Source of all values: a machine-learned model estimating the named method's output, not calculations or measurements. Some random noise has been added.

The short answer is that the estimated r²SCAN+rVV10 work of separation (relaxed separated slabs minus the joined interface, per unit area, with the impurity on its preferred side) for the In(101)/MoC(10-11) (tungsten carbide structure) boundary decorated with boron at a coverage of 0.17 ML (remark: this method has passed no lab check, and failed one on pairs that react) is 2.1 J/m^2.
The short answer is that the estimated DFT (r2SCAN) segregation energy (dopant energy at the best interface site minus that inside the semiconductor) for one scandium atom in an interstitial position at the interface of ZrSi on Ge(001) (remark: an idealized interface) is about -1.91 eV.
Question: For the Sc_i–Be_Ge pair in zinc-blende Si0.5Ge0.5 (compositionally ordered alloy), what is the pairing energy (neutral defects, positive = bound) in estimated hybrid DFT (HSE06)? Answer: 2.5 eV.
If estimated hybrid DFT (HSE06) is used for the (Sb(B)–Ag(B)) defect complex in h-BN (P6_3/mmc, #194), the resulting complex binding energy (neutral pair from neutral constituents, energy cost of separating the pair) is about 4.20 eV.
The estimated DFT (r2SCAN) interfacial segregation energy (energy at the preferred interface site, taking the semiconductor interior as zero) for a substitutional indium atom at the buried interface of IrGa-covered Si(111) (remark: an idealized interface) is -1.30 eV.
In the estimated hybrid DFT (HSE06) description of C on S's site next to interstitial Au in zinc-blende ZnS (F-43m), the binding energy (positive if they attract) (between neutral defects) is about 2.5 eV.
If estimated DFT (r2SCAN) is used for substitutional beryllium on the Si site where RuO2 meets SiGe(001) (remark: an idealized interface), the resulting segregation energy (negative when the best interface site is more stable than a site inside the semiconductor) is about -1.01 eV.
